Estimates, from a fitted model

For each compound: ML-estimated formation enthalpy [eV/atom]; ML-estimated mean atomic volume [Å³ per atom]
CaPuO$_3$: -3.47 14.34
U$_5$Mo$_4$: -0.02 19.47
ScUTe$_3$: -1.24 29.0
ThTe$_2$ (Fm$\bar{3}$m, #225): -1.40 31.0
PuSe2 (Fm-3m): -1.62 23.3
Am$_2$V$_4$Cd$_4$O$_{17}$: -2.43 13.63
InNi2Po3: -0.22 23.7
K4UTe5: -1.15 38.3
ThGe$_2$: -0.62 22.9
Pr$_2$Hf$_2$USiS$_8$: -1.88 21.7
Ba$_2$VUO$_6$: -3.30 14.72
LaTh: -0.01 35.6
ThRh$_5$: -0.40 16.77
LiPaYbTlO5: -3.00 13.70
Pu$_3$Se$_2$: -1.54 25.4
NpBi$_3$: -0.40 29.0
UCuO4: -2.48 12.98
PaFe$_{13}$: -0.03 12.93
UCSeO$_6$: -1.95 15.52
ThSi$_3$: -0.49 18.57
UFeS4: -1.12 20.2
Y$_{0.7}$Th$_{0.3}$O$_{1.925}$: -3.94 13.92
ThN$_2$: -1.49 13.70
PuN4O12: -0.83 13.75